Estimates for ideal, clean interfaces

crystal	theory	remark	work of separation [J/m²]
Au(111) on Ba<sub>5</sub>Ta<sub>4</sub>O<sub>15</sub>(0001)	ML-predicted r²SCAN+rVV10	this method failed a lab check: work of separation	0.58
Fm-3m Au(111) on Fm-3m K2Te(111)	ML-predicted r²SCAN+rVV10	this method failed a lab check: work of separation	0.51